Learned estimates of DFT results for possibly hypothetical materials (not calculations)

Within ML-DD-RSH-CAM, interstitial Hf (Hf(i)) in Zr3ThHfC6O22 in P1 (remark: further charges may be stable) is found to have a transition level above valence band (+1/0) of 6.33 eV. Within ML-r2SCAN meta-GGA, Mo3Gd2Ba6O18 in R-3 is found to have a mean electron effective mass of 1.56 electron masses. ScN(511) in Fm-3m was studied in ML-r2SCAN+rVV10, where its ionization potential equals 3.74 eV. Within ML-r2SCAN+rVV10, amorphous As34Te54S12 (remark: a learned potential made the glass) is found to have a Young's modulus of 18.8 GPa. Ga3Cs3Te2O4 in P-3c1 was studied in ML-r2SCAN+rVV10, where its bulk modulus equals 24.5 GPa. Within ML-r2SCAN meta-GGA, Ba3BN3 in Pmma is found to have a bulk modulus of 51.0 GPa. The neutral O vacancy (Vac(O)) in V2MnO7 in P21/c (O-rich) was studied in ML-r2SCAN meta-GGA, where its formation energy equals 2.12 eV. amorphous Fe97Nb3 was studied in ML-r2SCAN meta-GGA (remark: a learned potential made the glass), where its formation energy equals 0.12 eV/atom. Within ML-r2SCAN meta-GGA, Pt6Bi2Al3TaCa2 in Pmmm is found to have a shear modulus of 39.5 GPa. Within ML-HSE06 on a learned potential's paths, La vacancy migration in MnCoLa2O6 in C2/m (ion charge: 2, path: the easiest) is found to have a migration barrier of 2.80 eV. Within ML-r2SCAN with HSE06 band edges, interstitial F (F(i)) in MgF2 in Pbcn (remark: further charges may be stable) is found to have a transition level above valence band (+1/0) of 1.09 eV. The (10-11) surface of YCoPt in P63/mmc was studied in ML-r2SCAN meta-GGA, where its work function equals 3.39 eV. A dilute Nb solute in Ru in P63/mmc was studied in ML-r2SCAN meta-GGA, where its heat of solution from its element equals -0.55 eV. a Bi4Se3 (0001) contact to La2Sn2O7 (100) was studied in ML-r2SCAN+rVV10 with HSE06 band edges (remark: this method failed a lab check), where its electron barrier equals 1.88 eV. the SnO monolayer/PtTe interface was studied in ML-r2SCAN+rVV10, where its unrelaxed work of separation equals 0.28 J/m². YAu3O6 in Cmmm was studied in ML-HSE06, on the structure from r2SCAN, where its electronic permittivity in HSE06 equals 5.70. CoFr3H5 in I4/mcm was studied in ML-r2SCAN and HSE06, where its electronic permittivity equals 3.28. Within ML-r2SCAN+D4, Ce2O3 in P4/nmm is found to have a bulk modulus of 113 GPa. Within ML-r2SCAN meta-GGA, the (201) surface of Sc2AuSi2 in P4/mbm is found to have a work function of 4.13 eV. Within ML-r2SCAN meta-GGA, Ni5S4(111) in Fd-3m is found to have an adsorption energy of H by r2SCAN of -0.15 eV. Au(001) on Sn-ended Zr2SnC(0001) (211 MAX structure) was studied in ML-r2SCAN+rVV10 (remark: this method failed a lab check), where its work of separation equals 2.51 J/m². Ti16Bi7YO44(110) in P1 was studied in ML-r2SCAN meta-GGA, where its ionization potential equals 6.55 eV. In2La4Sr3Ge10 in P-1 was studied in ML-r2SCAN meta-GGA, where its plasma frequency equals 2.12 eV. Within ML-r2SCAN+rVV10 with HSE06 band edges, Hf (0001) deposited on KTaO3 (110) is found to have an electron barrier of -0.42 eV. Within ML-r2SCAN meta-GGA, Ra3V3IrSe3O8 in Cm is found to have a formation energy of -2.35 eV per atom. Li2TeSeS in C2/m was studied in ML-r2SCAN+rVV10, where its shear modulus equals 14.5 GPa. Within ML-r2SCAN meta-GGA, Ta2Ni on an AlGaN2 (0001) substrate is found to have an interface energy of 0.93 J/m². the InAsP (P content 6.25%)/InGaP (In content 25%) heterojunction, pseudomorphic on In0.0625Al0.9375As(001) was studied in ML-HSE06 + spin-orbit coupling (remark: this method failed a lab check), where its electron barrier from the first layer into the second equals 0.79 eV. Pm-3m BaZrO3(100) on P63/mmc MnBi(10-10), fit 2 was studied in ML-r2SCAN+rVV10 (remark: this method failed a lab check), where its work of separation equals 0.52 J/m². Within ML-r2SCAN+U, LaVO3 in Pnma is found to have a mean electron effective mass of 3.8 electron masses. amorphous 42.9ZnO-19In2O3-29.8SnO2-8.3HfO2 (mol%) was studied in ML-r2SCAN+rVV10 (remark: a learned potential made the glass), where its Young's modulus equals 112 GPa. Cu4Ni2Sc in I4/mmm was studied in ML-r2SCAN meta-GGA, where its plasma frequency equals 4.28 eV.